Neural-network predictions for materials that may not exist:

When ordered In0.5Ga0.5AlSe3 (space group P1) is calculated with ML-DD-RSH-CAM with spin-orbit coupling, the predicted energy gap is 3.06 eV.
When BaMg2Pt2 (space group I4/mmm) is calculated with ML-r2SCAN meta-GGA, the shear modulus μ is 27.8 GPa.
We ran ML-r2SCAN meta-GGA on Sr2P2O7 (space group P21/c) and found that its high-frequency dielectric constant is 2.61.
When a Zr15Ti4Fe6Pd4(0001) slab (space group P-31m) is calculated with ML-r2SCAN meta-GGA, the electron work function is 3.42 eV.
We ran ML-r2SCAN meta-GGA on an isolated Pt impurity in face-centered cubic Al and found that its E_sol relative to the pure solute element is -2.11 eV.
When La2O2Se (0001)/rhombohedral MoS2 (0001) is calculated with ML-r2SCAN+rVV10 with HSE06 band edges, the valence band step from MoS2 to La2O2Se is 0.59 eV.
When amorphous P36Ag34Ge30 oxide is calculated with ML-r2SCAN+rVV10 (remark: a learned potential made the glass), the formation energy is -1.79 eV atom⁻¹.
When 1L GaSe/Mo (111) is calculated with ML-r2SCAN+rVV10, the unrelaxed interfacial cleavage energy is 2.38 J m⁻².